## (Sc2O3)0.266(SiO2)0.38(MgO)0.354 glass
ML-DFT-r2SCAN results
remark: a learned potential made the glass
form. energy: -3.24 eV atom⁻¹

## Si0.58Y0.22Sc0.2O1.151N0.426 glass
ML-DFT-r2SCAN results
remark: a learned potential made the glass
form. energy: -2.72 eV atom⁻¹

## As19Se50S31 glass
ML-r2SCAN+D3 results
remark: a learned potential made the glass
form. energy: 0.05 eV atom⁻¹

## amorphous Si55La43Ti2 oxide
ML-DFT-r2SCAN results
remark: a learned potential made the glass
form. energy: -3.32 eV atom⁻¹

## Si10As11Sb13Te57Se9 glass
ML-r2SCAN+D3 results
remark: a learned potential made the glass
form. energy: 0.01 eV atom⁻¹

## amorphous Ge20As13Se67
ML-r2SCAN+D3 results
remark: a learned potential made the glass
form. energy: -0.11 eV atom⁻¹

## amorphous Mg11S61Sb28
ML-r2SCAN+D3 results
remark: a learned potential made the glass
form. energy: -0.33 eV atom⁻¹

## Al0.71La0.29O1.348N0.101 glass
ML-DFT-r2SCAN results
remark: a learned potential made the glass
form. energy: -3.15 eV atom⁻¹

## Si0.38Al0.33Y0.29O1.147N0.362 glass
ML-DFT-r2SCAN results
remark: a learned potential made the glass
form. energy: -2.76 eV atom⁻¹

## amorphous Ge15Sb4Si81
ML-r2SCAN+D3 results
remark: a learned potential made the glass
form. energy: -0.42 eV atom⁻¹

## amorphous Si72La19Y9 oxide
ML-DFT-r2SCAN results
remark: a learned potential made the glass
form. energy: -3.15 eV atom⁻¹

## Ga0.77Al0.23O0.863N0.425 glass
ML-DFT-r2SCAN results
remark: a learned potential made the glass
form. energy: -1.88 eV atom⁻¹

## Si0.84Mg0.16O1.431N0.273 glass
ML-DFT-r2SCAN results
remark: a learned potential made the glass
form. energy: -2.56 eV atom⁻¹

## Ga19Sb16S65 glass
ML-r2SCAN+D3 results
remark: a learned potential made the glass
form. energy: -0.39 eV atom⁻¹

## amorphous Y54Al30La10Si6 oxide
ML-DFT-r2SCAN results
remark: a learned potential made the glass
form. energy: -3.47 eV atom⁻¹

## (SiO2)0.844(Al2O3)0.133(La2O3)0.023 glass
ML-DFT-r2SCAN results
remark: a learned potential made the glass
form. energy: -2.99 eV atom⁻¹